According to ML-r²SCAN+rVV10, a neutral missing sulfur atom in CaInPS [R3m, no. 160] (S-rich chemical potentials) has an energy of formation of 4.4 eV.

At the ML-r²SCAN+rVV10 level, a neutral Te vacancy in Ca4SiTe2 [Pnma] (Te-rich) shows an energy of formation of 4.3 eV.

At the ML-r²SCAN+rVV10 level, a neutral missing tellurium atom in Sr<sub>7</sub>Hg<sub>4</sub>As<sub>4</sub>Te<sub>5</sub> [R-3m, no. 166] (Te-rich chemical potentials) shows an energy of formation of 3.6 eV.

At the ML-r2SCAN meta-GGA level, a neutral Sn vacancy in Lu3AlCuSiSn3Rh3 [P-62m] (Sn-rich) shows an energy of formation of 1.8 eV.

At the ML-r²SCAN+rVV10 level, a neutral missing copper atom in Nb<sub>14</sub>VCu<sub>7</sub>Se<sub>5</sub>O<sub>28</sub> [Cmmm, no. 65] (Cu-rich chemical potentials) shows an energy of formation of -0.1 eV.

According to ML-r2SCAN meta-GGA, a neutral Si-site vacancy in BaSnSi2O6 [Cmcm] (Si-rich) has an energy of formation of 11.1 eV.

At the ML-r²SCAN+U level, a neutral missing zinc atom in CaZnNiF<sub>6</sub> [P-31c, no. 163] (Zn-rich chemical potentials) shows an energy of formation of 8.3 eV.

At the ML-r²SCAN+rVV10 level, a neutral missing selenium atom in Li<sub>2</sub>CdIn<sub>2</sub>Se<sub>5</sub> [Cm, no. 8] (Se-rich chemical potentials) shows an energy of formation of 1.8 eV.

According to ML-r2SCAN meta-GGA, a neutral missing silver atom in Mg<sub>5</sub>Ag<sub>6</sub>Sn<sub>3</sub>Te<sub>14</sub>Se<sub>2</sub> [I-42m, no. 121] (Ag-rich chemical potentials) has an energy of formation of 0.7 eV.

At the ML-r2SCAN meta-GGA level, a neutral N vacancy in CaNpO2N [Pmc21] (N-rich) shows an energy of formation of 2.5 eV.

At the ML-r²SCAN+rVV10 level, a neutral Pa vacancy in PaCl4 [I41/amd] (Pa-rich) shows an energy of formation of 6.5 eV.

According to ML-r2SCAN meta-GGA, a neutral missing tin atom in Pd<sub>5</sub>SnTe [P4/mmm, no. 123] (Sn-rich chemical potentials) has an energy of formation of 2.1 eV.

According to ML-r²SCAN+rVV10, a neutral missing arsenic atom in Pd<sub>5</sub>AgAs [P4/mmm, no. 123] (As-rich chemical potentials) has an energy of formation of 3.6 eV.

According to ML-r2SCAN meta-GGA, a neutral missing yttrium atom in YAsIn [Pnma, no. 62] (Y-rich chemical potentials) has an energy of formation of 3.0 eV.

According to ML-r2SCAN meta-GGA, a neutral missing gold atom in Tb<sub>2</sub>Au<sub>2</sub>Pb [P4/mbm, no. 127] (Au-rich chemical potentials) has an energy of formation of 1.4 eV.

At the ML-r2SCAN meta-GGA level, a neutral Ga vacancy in HoGa6Ni8Au2 [I4/mmm] (Ga-rich) shows an energy of formation of 1.6 eV.

According to ML-r²SCAN+U, a neutral In vacancy in In3O5 [P3] (In-rich) has an energy of formation of 7.3 eV.

According to ML-r2SCAN meta-GGA, a neutral missing oxygen atom in Sr<sub>3</sub>Pr<sub>2</sub>O<sub>6</sub> [P-3m1, no. 164] (O-rich chemical potentials) has an energy of formation of 6.6 eV.

According to ML-r2SCAN meta-GGA, a neutral missing titanium atom in Li<sub>3</sub>Sc<sub>3</sub>TiS<sub>8</sub> [R-3m, no. 166] (Ti-rich chemical potentials) has an energy of formation of 7.8 eV.

At the ML-r²SCAN+rVV10 level, a neutral missing carbon atom in C<sub>10</sub>H<sub>14</sub>Br<sub>4</sub>CoAs<sub>4</sub> [C2/c, no. 15] (C-rich chemical potentials) shows an energy of formation of 0.6 eV.

At the ML-r2SCAN meta-GGA level, a neutral missing lead atom in PbTi<sub>3</sub>Se<sub>6</sub> [P-31m, no. 162] (Pb-rich chemical potentials) shows an energy of formation of 0.7 eV.

At the ML-r2SCAN meta-GGA level, a neutral missing tellurium atom in ordered CuIn<sub>0.5</sub>Ga<sub>0.5</sub>Te<sub>2</sub> [I-4, no. 82] (Te-rich chemical potentials) shows an energy of formation of 2.4 eV.

At the ML-r2SCAN meta-GGA level, a neutral Mo vacancy in Sc2MoN [P4/nmm] (Mo-rich) shows an energy of formation of 2.4 eV.

According to ML-r2SCAN meta-GGA, a neutral missing oxygen atom in Sr<sub>7</sub>Tc<sub>9</sub>O<sub>27</sub> [P-31m, no. 162] (O-rich chemical potentials) has an energy of formation of 3.9 eV.